Estimated by a model fitted to DFT

A P_Ti substitution next to the O vacancy in rutile TiO2 was studied in ML-estimated HSE06 (remark: shallow levels aren't counted), where its +3/+1 level below the conduction band minimum equals 0.45 eV.

Within ML-predicted HSE06, one Mn atom in place of a host In atom immediately neighbouring a single La atom replacing In in bixbyite In2O3 (remark: shallow levels aren't counted) is found to have a +2/+1 transition level relative to the CBM (downward) of 2.09 eV.

The C_O-Cr_i complex in baddeleyite (ZrO2) was studied in ML-HSE06 (remark: shallow levels aren't counted), where its E_C − ε(+4/+2) equals 2.78 eV.

Within ML-predicted HSE06, the 1NN complex of the P_Si substitutional defect with a single S atom replacing O in α-quartz SiO2 (remark: shallow levels aren't counted) is found to have a transition level below conduction band (+2/+1) of 7.76 eV.

Within estimated HSE06, the Mg_Hf-Na_i pair in hafnon, HfSiO4 (remark: shallow levels aren't counted) is found to have a CBM-referenced depth of ε(-1/-3) of 0.07 eV.

Within ML-estimated HSE06, Sc on Mg's site next to interstitial Ni in rock-salt MgO (remark: shallow levels aren't counted) is found to have a transition level below conduction band (+3/+2) of 4.91 eV.

Within ML-HSE06, an O atom at an interstitial site beside Sn at an Al site in wurtzite AlN (remark: shallow levels aren't counted) is found to have an energy of the -1/-3 transition below the conduction band bottom of 0.3 eV.

Interstitial Be next to interstitial Na in sinoite (Si2N2O) was studied in ML-HSE06 (remark: shallow levels aren't counted), where its distance of the +1/-1 level below the conduction band equals 1.37 eV.

The Fe_Al-V_Al complex in alpha-Al2O3 (space group R-3c) was studied in ML-predicted HSE06 (remark: shallow levels aren't counted), where its 0/-1 level below the conduction band minimum equals 6.83 eV.

Sn on Si's site next to a vacancy of Si in β-Si3N4 was studied in estimated HSE06 (remark: shallow levels aren't counted), where its depth of the -3/-4 level below the CBM equals 2.48 eV.

The Mg_Ga-Fe_i complex in zinc-blende GaP (space group F-43m) was studied in ML-predicted HSE06 (remark: shallow levels aren't counted), where its transition level below conduction band (0/-1) equals 0.66 eV.

Within ML-predicted HSE06, a complex of W on the Hf site and W in place of one Hf atom in polar orthorhombic HfO2 (remark: shallow levels aren't counted) is found to have a +2/+1 thermodynamic level below the CBM of 2.74 eV.